## 28.2Bi2O3–43.6ZrO2–28.2TeO2 glass (mol%)
ML-r2SCAN+rVV10 results
remark: a learned potential made the glass
mass density: 6.67 g/cm3